Estimates, from a fitted model

For each compound: ML-estimated atomic volume [Å^3]; ML-estimated compression modulus [GPa]; ML-estimated ΔH_f [eV/atom]; ML-estimated Young's modulus [GPa]
RbTbSe1.84O0.16 | 29.5, 41.3, -2.0, 60
K4MnAs2Se8 | 30.0, 18.4, -0.79, 22
Tb9B5O5 | 15.97, 123, -1.9, 170
Sb3Se3Br | 29.2, 24.6, -0.30, 31
LaSrB5O10 | 10.75, 106, -3.1, 140
TaH5C3NBr5 | 18.89, 9.6, -0.45, 15
Nb2C5H8S5Cl8 | 18.17, 11.0, -0.49, 17
RbFe16B3H17O13 | 9.06, 90, -1.0, 100
Cu3BiSe3 | 21.1, 39.0, -0.25, 37
orthorhombic SrCoO2.3Se0.2 [Ima2] | 13.83, 104, -2.2, 120
TlHC4O4F2 | 12.94, 13.8, -1.0, 18
Mn2MoSi2 [I4/mmm] | 12.75, 182, -0.40, 280
B8Os11 | 10.85, 383, -0.18, 400
Rb4CoO3 | 23.5, 32.4, -1.3, 27
DyCs3 | 84.6, 3.38, 0.08, 3.7
ScTe3H18C6Cl3O3 | 13.40, 11.2, -0.46, 14